Estimates for ideal, clean interfaces

We ran estimated r²SCAN+rVV10 on NiAl(110)/AuBr(001) (remark: this method failed a lab check: work of separation) and found that its work of separation per unit area is 0.37 J/m^2.
When NbB₂(112̄0)/AgGaTe₂(103) is calculated with estimated r²SCAN+rVV10 (remark: this method failed a lab check: work of separation), the work of separation per unit area is 1.46 J/m^2.
When YH₂(111)/HgIn(011̄2) is calculated with estimated r²SCAN+rVV10, the work of separation per unit area is 1.31 J/m^2.
When Nb₅Ge₃(110)/P₂O₅(100) is calculated with estimated r²SCAN+rVV10 (remark: this method failed a lab check: work of separation), the work of separation per unit area is 0.87 J/m^2.
When Pm-3m LaB6(111) on R-3m Al4C3(0001) is calculated with estimated r²SCAN+rVV10 (remark: this method failed a lab check: work of separation), the work of separation per unit area is 0.93 J/m^2.
We ran estimated r²SCAN+rVV10 on Ni₃Sn₄(001)/Bi₃Se₄(0001) and found that its work of separation per unit area is 1.18 J/m^2.
When V₃S(110)/Zr₉S₂(001) is calculated with estimated r²SCAN+rVV10, the work of separation per unit area is 3.08 J/m^2.
We ran estimated r²SCAN+rVV10 on Sr(001) on an YF₃(010) (β-YF3 structure) substrate (remark: this method failed a lab check: a work of adhesion's change between two substrates) and found that its interface separation energy is 0.48 J/m^2.
We ran estimated r²SCAN+rVV10 on TiAlN₂(001) [rock salt (100)]/Ba₂Nb₅O₉(001) and found that its work of separation per unit area is 3.18 J/m^2.
When Ta₂C(101̄0)/ScTaO₄(110) is calculated with estimated r²SCAN+rVV10 (remark: this method failed a lab check: work of separation), the work of separation per unit area is 3.02 J/m^2.
We ran estimated r²SCAN+rVV10 on P213 CoSi(110) on Fm-3m Ir(100) and found that its work of separation per unit area is 4.65 J/m^2.
When Fd-3m ZrMo2(111) on I4/mcm CoSn2(110) is calculated with estimated r²SCAN+rVV10, the work of separation per unit area is 4.28 J/m^2.
We ran estimated r²SCAN+rVV10 on Ba₂ZnN₂(101)/RbYS₂(112̄0) and found that its work of separation per unit area is 1.08 J/m^2.
When YbSi₂(112̄1)/PtGe(001) is calculated with estimated r²SCAN+rVV10, the work of separation per unit area is 2.09 J/m^2.
When Cr₂AlC(0001)/NbPd₃(101) is calculated with estimated r²SCAN+rVV10, the work of separation per unit area is 4.86 J/m^2.
We ran estimated r²SCAN+rVV10 on Pnma CaSnO3(001) on P21/c Ca3WO6(010) and found that its work of separation per unit area is 2.64 J/m^2.
We ran estimated r²SCAN+rVV10 on Re(0001) on a LaAlO₃(101̄4) (rhombohedral perovskite structure) substrate (remark: this method failed a lab check: a work of adhesion's change between two substrates) and found that its interface separation energy is 1.5 J/m^2.
When Hf₅Si₃(0001)/PtIn₂(111) is calculated with estimated r²SCAN+rVV10, the work of separation per unit area is 3.45 J/m^2.
When Tc(0001)/HfS₂(0001) is calculated with estimated r²SCAN+rVV10 (remark: this method failed a lab check: work of separation), the work of separation per unit area is 1.51 J/m^2.
When P63/mmc Ta2AlC(0001) on Pm-3m Fe4N(111) is calculated with estimated r²SCAN+rVV10, the work of separation per unit area is 5.36 J/m^2.
We ran estimated r²SCAN+rVV10 on NdZn(110)/Au(110) and found that its work of separation per unit area is 3.02 J/m^2.
We ran estimated r²SCAN+rVV10 on Pd(111) on Sc-ended ScB2(11−21) (aluminium diboride structure) (remark: this method has passed no lab check, and failed one on pairs that react) and found that its interface separation energy is 3.53 J/m^2.
We ran estimated r²SCAN+rVV10 on ThGe(100)/FeB(110) and found that its work of separation per unit area is 2.66 J/m^2.
We ran estimated r²SCAN+rVV10 on Co₂MnSi(111)/InGaO₃(0001) (remark: this method failed a lab check: work of separation) and found that its work of separation per unit area is 2.18 J/m^2.